Neural-network predictions for materials that may not exist (not calculations):

crystal, symmetry, system, method, result
Rb3YNb2O8, P-3m1, at 300 K, ML-DFT-r2SCAN, isotopically pure lattice thermal conductivity 1.0 W/(m·K)
BaHf2O5, "C2/m, monoclinic", -, ML-DFT-r2SCAN, r2SCAN-BTE orientationally averaged lattice thermal conductivity at 300 K in the isotopically pure limit 2.0 W/(m·K)
IrSi3As3, "Pmn2_1, orthorhombic", temperature: 300, ML-DFT-r2SCAN, r2SCAN-BTE orientationally averaged lattice thermal conductivity at 300 K in the isotopically pure limit 29 W/(m·K)
Ca2MoRe2O12, C2/c, temperature: 300, ML-DFT-r2SCAN, r2SCAN-BTE orientationally averaged lattice thermal conductivity at 300 K in the isotopically pure limit 1.2 W/(m·K)
Rb2Ga2Sb2O7, "C2/c, monoclinic", T/K = 300, ML-DFT-r2SCAN, isotopically pure lattice thermal conductivity 1.4 W/(m·K)
Cs2Dy2SeS3, R-3m, at 300 K, ML-r²SCAN+rVV10, isotopically pure lattice thermal conductivity 3.1 W/(m·K)
HfBe7Si2C6, "P-1, triclinic", temperature: 300, ML-DFT-r2SCAN, r2SCAN-BTE orientationally averaged lattice thermal conductivity at 300 K in the isotopically pure limit 18 W/(m·K)
Cu2HgSiTeS3, "Cm, monoclinic", -, ML-DFT-r2SCAN, r2SCAN-BTE orientationally averaged lattice thermal conductivity at 300 K in the isotopically pure limit 1.1 W/(m·K)